Compound & Theory & Remark & Schottky barrier to the conduction band [eV] \\
\hline
MgAg(110) contact to ferroelectric orthorhombic ZrO$_2$(210) & ML-r2SCAN+rVV10 with HSE06 band edges & this method failed a lab check & 1.1 \\
As(0001) contact to Bi$_2$Te$_2$Se(0001) & ML-r2SCAN+rVV10 with HSE06 band edges & this method failed a lab check & -0.7 \\
Re(10$\bar{1}$0) contact to RbLuO$_2$(10$\bar{1}$4) & ML-r2SCAN+rVV10 with HSE06 band edges & this method failed a lab check & 1.6 \\
Cr$_2$AlC(0001) contact to WO$_3$(001), coincidence cell 2 & ML-r2SCAN+rVV10 with HSE06 band edges & this method failed a lab check & -0.8 \\
Pm-3m Ni3Ge(111) on P-3m1 ZrSe2(0001) & ML-r2SCAN+rVV10 with HSE06 band edges & this method failed a lab check & 0.1 \\
Ni$_3$Si(110) contact to SrO(100) & ML-r2SCAN+rVV10 with HSE06 band edges & this method failed a lab check & 1.6 \\
AuSn(0001) contact to AlInP$_2$(100) [zincblende (110)] & ML-r2SCAN+rVV10 with HSE06 band edges & this method failed a lab check & 1.2 \\
P42/mnm MoO2(101) on P63mc MgTe(10-10) & ML-r2SCAN+rVV10 with HSE06 band edges & this method failed a lab check & 1.9 \\